Ba2GeAs2 [P21/c], O on As's site, in the growth that favours it most / ML-r2SCAN+rVV10 with HSE06 band edges (remark: further charges may be stable) / formation energy with the Fermi level at midgap 1.6 eV
rhombohedral WZr3N6 [R-3] / ML-r2SCAN / predicted energy gap 1.7 eV
BaCu2O2(100) on top of SrN2O6(100) / ML-r2SCAN+rVV10 with HSE06 band edges / valence band offset Ev(BaCu2O2) − Ev(SrN2O6) 4.3 eV
C12H9ClN2S [P-1] / ML-HSE06 / predicted energy gap 3.5 eV
Zr12.5Zn8P7.3Hf7O65.2 glass / ML-r2SCAN+rVV10 (remark: a learned potential made the glass) / energy of formation -3.1 eV per atom
amorphous Hf56Pb24Lu20 oxynitride with 23% N / ML-r2SCAN+rVV10 (remark: a learned potential made the glass) / energy of formation -2.9 eV per atom
Ti22.5Y7.4Mg7O63.1 glass / ML-r2SCAN (remark: a learned potential made the glass) / total dielectric constant (electronic + ionic) 24
ZnBeSe2 [Cmmm], (100) surface / ML-r2SCAN / surface formation energy 0.3 J/m^2
orthorhombic Ag2FePa [Cmcm] / ML-r2SCAN, quasi-harmonic to first order / r2SCAN-calculated average linear thermal expansivity at T = 300 K 14 10⁻⁶/K
hafnium carbide on a β-Ga2O3(100) substrate / ML-r2SCAN with HSE06 band edges (remark: this method failed a lab check) / n-type Schottky barrier 0.0 eV
P42/mnm SnO2(100) on I41/amd HfSiO4(101) / ML-r2SCAN+rVV10 with HSE06 band edges / valence band offset Ev(SnO2) − Ev(HfSiO4) -1.0 eV
germanium-arsenic-tellurium-sulfur glass (58 at.% Ge, 13 at.% As, 22 at.% Te and 7 at.% S) / ML-r2SCAN with HSE06's shift (remark: a learned potential made the glass; this method failed a lab check) / predicted optical band gap (Tauc) 0.4 eV
amorphous SiO2/HfO2 with an oxide layer of 75% Pa and 25% Ti / ML-r2SCAN (remark: a learned potential made the glass; this method failed a lab check; the HfO2 is largely crystalline) / threshold-voltage change (ΔVTH) -0.18 V
triclinic Zn3V4P6Se24 [P-1], (001)-oriented surface, from the bulk band edges / ML-r2SCAN+U / ionization potential (IP) 5.7 eV
amorphous SiO2/HfO2 stack with an oxide layer whose cations are 75% gallium and 25% gadolinium / ML-r2SCAN (remark: a learned potential made the glass; this method failed a lab check; the HfO2 is largely crystalline) / threshold-voltage change (ΔVTH) -0.06 V
trigonal Bi2Ba2S5 [P-3m1] / ML-r2SCAN+rVV10 / electron band mass 0.3 mₑ
monoclinic YAgBaS3 [P2_1/m] / ML-r2SCAN and r2SCAN+rVV10 / εs 14
monoclinic Ni2Gd3 [C2/m] / ML-r2SCAN / bulk modulus K 58 GPa
tetragonal AuCoNb2 [P4/mmm] / ML-r2SCAN / formation energy from the elements -0.1 eV per atom
LiGeSe2 [P-1] / ML-HSE06 / predicted energy gap 2.1 eV
Y2Zr2Sn2N [I4/mmm] / ML-r2SCAN / formation energy from the elements -1.1 eV per atom
β-Lu2O3/β-Al1.5Ga0.5O3 grown on β-In2O3(001) / an ML model of a dielectric-dependent hybrid + spin-orbit coupling (remark: this method failed a lab check) / valence band offset Ev(β-Lu2O3) − Ev(β-Al1.5Ga0.5O3) 0.6 eV
trigonal Ca5Te3Mo4Pd3 [P-3m1] / ML-r2SCAN+rVV10 / shear elastic modulus 31 GPa
tetragonal Bi2RuZr4 [I4/mcm] / ML-r2SCAN / intraband plasma frequency 1.9 eV
amorphous Si0.7Hf0.3O1.22N0.52 on monolayer WS2 / ML-r2SCAN with hybrid band edges (remark: a learned potential made the glass; this method failed a lab check) / conduction-edge offset (Si0.7Hf0.3O1.22N0.52 minus WS2) 1.9 eV
YAuSi [Pnma], (102) surface / ML-r2SCAN+rVV10 / surface formation energy 1.5 J/m^2
single-layer gallium selenide on a rhodium(100) electrode / ML-r2SCAN+rVV10 with HSE06 band edges (remark: this method failed a lab check) / n-type Schottky barrier 1.1 eV
tetragonal Mg15CuS16 [I4/mmm], Va_Cu defect / ML-DD-RSH-CAM (remark: further charges may be stable) / charge-state transition level (1−/0) referenced to the VBM 0.8 eV
Ag2BaO2 [I4mm], (110) surface / ML-r2SCAN / surface formation energy 0.6 J/m^2
In0.5625Al0.0625Ga0.375As/In0.6875Al0.3125P grown on In0.375Ga0.625As(001) / ML-HSE06 + spin-orbit coupling (remark: this method failed a lab check) / conduction band offset Ec(In0.6875Al0.3125P) − Ec(In0.5625Al0.0625Ga0.375As) 0.7 eV
tetragonal CrRhMg2Sb2 [I-42d], (101)-oriented surface / ML-r2SCAN+rVV10 / surface formation energy 1.2 J/m^2
rhombohedral PbSrNa6C4O12F2 [R3m] / ML-r2SCAN+U / effective hole mass 3.2 mₑ